the ZnCdSe (Zn fraction 0.4375)/Cd0.6875Mg0.3125S0.875Se0.125 heterojunction (substrate: InP(001)) was studied in ML-HSE06 + SOC (remark: this method failed a lab check), where its hole barrier from the first layer into the second equals 0.67 eV.
Within ML-r2SCAN, Cd4SrO5 [P-4m2] is found to have an energy of formation of -1.52 eV/atom.
Within ML-r2SCAN+rVV10, Cu3ZnTe4 [I-42m] is found to have an estimated band gap of 0.00 eV.
Within ML-r2SCAN, CoSi4Ir3S3O [P-4m2] is found to have an estimated band gap of 0.00 eV.
I4/mmm Ba2ZnN2(110)/I4/mmm OsAl2(001) was studied in ML-r2SCAN+rVV10 with HSE06 band edges, where its valence offset (film less substrate) equals -0.80 eV.
Mg-Si-O glass (cation ratio Mg:Si = 55:45) was studied in an ML model of a learned potential, where its density equals 2.67 g/cm³.
Diffusion of interstitial tantalum in TaAsO4 [P2_1/c] (ion charge: 1, path: the easiest) was studied in ML-r2SCAN on a learned potential's paths, where its migration barrier equals 1.80 eV.
amorphous Al87Fe13 oxynitride with 64% N was studied in ML-r2SCAN (remark: a learned potential made the glass), where its static dielectric constant equals 10.8.
the Cd0.8125Mg0.1875S0.8125Te0.1875/AlSb heterojunction (substrate: GaAs(001)) was studied in ML-HSE06 + SOC (remark: this method failed a lab check), where its electron barrier from the first layer into the second equals 0.50 eV.
Se on Fr's site in FrFeSe2 [C2/c] was studied in ML-r2SCAN+rVV10 with HSE06 band edges (remark: further charges may be stable), where its transition level above valence band (+1/0) equals 0.59 eV.
Within ML-HSE06 + SOC, the AlGaAs (Al fraction 0.4375)/GaAsP (P fraction 0.3125) heterojunction (substrate: AlAs(001)) (remark: this method failed a lab check) is found to have a hole barrier from the first layer into the second of -0.18 eV.
Within ML-r2SCAN+rVV10, CeV4O12 [Pbcn] (temperature: 300) is found to have a mean lattice thermal conductivity with one isotope of each element at 300 K by the Boltzmann equation in r2SCAN of 1.56 W/(m K).
K2CdSiTe4 [I-42m] was studied in ML-HSE06, where its estimated band gap equals 1.79 eV.
Within ML-HSE06, Cs5Mg3Ru3F24 [P2_1/c] is found to have an estimated band gap of 1.92 eV.
CuMnTe4O10 [P-1] was studied in ML-r2SCAN+U, where its hole mass equals 13.6 m_e.
Nb-Ba-Si-O glass (cation ratio Nb:Ba:Si = 51:47:2) was studied in ML-r2SCAN with HSE06's shift (remark: a learned potential made the glass; this method failed a lab check), where its estimated Tauc gap equals 4.82 eV.
Within ML-r2SCAN, Hf6Zn3Sn6H2 [P-31m] is found to have an estimated band gap of 0.00 eV.
Within ML-r2SCAN+rVV10 with HSE06 band edges, the Ga2O3(0001) (corundum type)–Ir(001) interface is found to have an electron barrier of 1.94 eV.
Within ML-r2SCAN, a LaGeSe3(010) slab [Cm] is found to have a surface energy of 0.43 J/m2.
Ba5U5Be5C6N9 [P2_1/m] was studied in ML-r2SCAN (remark: without LO-TO splitting), where its top optical phonon equals 1397 cm-1.
Within ML-r2SCAN+rVV10, amorphous Ba45Ta35Cu20 oxide (remark: a learned potential made the glass) is found to have a Young's modulus of 54 GPa.
Rb3CuSiGeS5 [P21] was studied in ML-HSE06, where its estimated band gap equals 3.29 eV.
Within ML-r2SCAN, AgZnGa6 [C2/m] is found to have a plasma frequency of 7.22 eV.
The (010) surface of Te2SeO7 [Pmn21] was studied in ML-r2SCAN+rVV10, where its ionization energy equals 8.48 eV.
P63/mmc PtSb(10-11) on Pnma La2TiO5(010), fit 2 was studied in ML-r2SCAN+rVV10 (remark: this method failed a lab check), where its work of separation equals 1.03 J/m².
ordered Ba1.5Sr0.5LuBiO6 [P-4m2] was studied in ML-r2SCAN, where its energy of formation equals -2.66 eV/atom.
PtSn on top of 6H-SiC(000-1) was studied in ML-r2SCAN with HSE06 band edges (remark: this method failed a lab check), where its electron barrier equals 0.99 eV.
Vacancy-mediated strontium self-diffusion in Sr5NbAs5 [Pbcm] (ion charge: 2, path: the easiest) was studied in ML-r2SCAN on a learned potential's paths, where its migration barrier equals 0.84 eV.
Within ML-r2SCAN, a CuHfO3(10-12) slab [P6_3/mmc] is found to have a surface energy of 0.98 J/m2.
Within an ML model of the study of adsorption in HSE06+D4 (starting from r2SCAN's structures), a Pd2Au2Zn7(312) slab [C2/m] is found to have an adsorption energy of CO by HSE06+D4 of -0.84 eV.
HfNi3Al7 [R-3c] was studied in ML-r2SCAN, where its plasma frequency equals 3.33 eV.
Within ML-r2SCAN, the interface between largely disordered CrHf and Al2O3, with 2 O/nm² at the interface (remark: a learned potential made the glass; this method failed a lab check) is found to have an effective work function of 3.53 eV.